Surrogate-model predictions

The oxygen self-interstitial neighboring a hafnium-site vacancy (Oᵢ–V_Hf) in ferroelectric orthorhombic HfO₂ was studied in estimated HSE06 hybrid DFT (remark: shallow levels aren't counted), where its (4-/6-) level relative to the valence band maximum equals 3.1 eV.